Machine-learning estimates, not calculations

| Compound | Theory | Remark | Work of separation W_sep [J/m^2] |
|---|---|---|---|
| cubic YB6(111)/Cu3Au-type PaIr3(111) junction | ML-predicted r2SCAN+rVV10 | - | 4.8 |
| P41212 TeO2(110) on P-3m1 Mg3Sb2(0001) | ML-predicted r2SCAN+rVV10 | - | 1 |
| CsCl-type YbIn(110)/monoclinic CuAl(10-1) junction | ML-predicted r2SCAN+rVV10 | - | 2.2 |
| rhombohedral NiS(10-11)/cubic V3Si(100) junction | ML-predicted r2SCAN+rVV10 | - | 4 |
| orthorhombic CrB(010)/rock-salt NiO(100) junction | ML-predicted r2SCAN+rVV10 | this method failed a lab check: work of separation | 3.6 |
| P-3m1 NiTe2(0001) on Pm-3m TbMg(100) | ML-predicted r2SCAN+rVV10 | - | 2.7 |
| hexagonal Zn(0001)/tetragonal CoPt(100) junction | ML-predicted r2SCAN+rVV10 | - | 3.5 |
| I4/mmm TiH2(101) on Fd-3m HfMo2(111) | ML-predicted r2SCAN+rVV10 | - | 4.2 |
| orthorhombic Cr3C2(001)/L12 Ni3Si(100) junction | ML-predicted r2SCAN+rVV10 | - | 5.2 |
| FeB-type ZrGe(001)/rhombohedral InSe(0001) junction | ML-predicted r2SCAN+rVV10 | this method failed a lab check: work of separation | 0.7 |
| cubic SrF2(110)/M-LiTa3O8(110) junction | ML-predicted r2SCAN+rVV10 | - | 0.3 |
| orthorhombic Sc2S3(001)/half-Heusler HoNiSb(110) junction | ML-predicted r2SCAN+rVV10 | - | 1.2 |
| Pm-3m ErMg(100) on P63/mmc Ho(0001) | ML-predicted r2SCAN+rVV10 | - | 2.4 |
| CuPd(110) on an antifluorite-structured Li2O(110) substrate | ML-predicted r2SCAN+rVV10 | this method failed a lab check: a work of adhesion's change between two substrates | 1.4 |
| Nb(110) on a rutile-structured RuO2(101) substrate | ML-predicted r2SCAN+rVV10 | this method has passed no lab check, and failed one on pairs that react | 4.8 |
| fcc Rh(110)/hexagonal Hf5Si3(10-10) junction | ML-predicted r2SCAN+rVV10 | - | 6 |